Machine-learning estimates, not calculations

Task: estimate the estimated r²SCAN result for interstitial vanadium diffusion in 4H-SiC [P6$_{3}$mc] (+1 charge state).
Answer: migration barrier 2.99 eV